{"formula": "Ni(111)/paratellurite-structured TeO2(101) interface", "xc": "ML-r²SCAN+rVV10", "remark": "this method failed a lab check", "work of separation [J/m²]": 1.16}